Surrogate-model predictions

With ML-predicted r2SCAN, we obtain for interstitial platinum diffusion in Cu2O in Pn-3m (cuprite, charge +1) a diffusion barrier of 0.83 eV.

With ML-predicted r2SCAN, we obtain for Ba migration by the vacancy mechanism in TaN in P-6m2 (WC-type, on N's site, paired with a vacancy of N) a migration enthalpy of 4.52 eV.